- amorphous Ge77Al15Y8 oxide: ML-r2SCAN (remark: a learned potential made the glass) formation energy -2.35 eV per atom
- (110)-oriented Ag2Ca5F14 surface (space group P42/mnm, #136), from the bulk band edges: ML-r²SCAN+U VBM depth below vacuum 7.20 eV